Estimates from a network trained on simulations for known or invented materials

Formula, Method, Remark, Density ρ [g/cm3]
amorphous Si0.93Al0.07O1.821N0.096, ML-r2SCAN+rVV10, a learned potential made the glass, 2.29
amorphous 44ZrO2–44HfO2–12SrO (mol%), ML-r2SCAN+rVV10, a learned potential made the glass, 7.04
amorphous Ga14As25Sb5Se56, ML-r2SCAN+rVV10, a learned potential made the glass, 4.65
amorphous 90.1SnO2–9.9Sc2O3 (mol%), ML-r2SCAN+rVV10, a learned potential made the glass, 6.17
amorphous In52Zn41Zr7 oxide, ML-r2SCAN+rVV10, a learned potential made the glass, 6.34
amorphous Zr72Al11B17, ML-DFT (r2SCAN), a learned potential made the glass, 5.98
amorphous Mo57P43, ML-DFT (r2SCAN), a learned potential made the glass, 7.57
amorphous In27Ag6Te67, ML-r2SCAN+rVV10, a learned potential made the glass, 5.93